- Zr$_2$Ir$_3$Al [P6$_3$/mmc]: ML-r²SCAN resistivity times mean free path along worst axis 18.9 ×10⁻¹⁶ Ω m²
- Ba$_3$Nb$_5$O$_{14}$N [P2]: ML-r²SCAN distance to the next conduction band 0.09 eV
- a-Zn$_{0.64}$Sc$_{0.36}$O$_{1.18}$: ML-r2SCAN+rVV10 (remark: a learned potential made the glass) mean coordination of the cations 4.68
- CuNb3VSe8 [R3m]: ML-r2SCAN+rVV10 elastic constant (C33) 87 GPa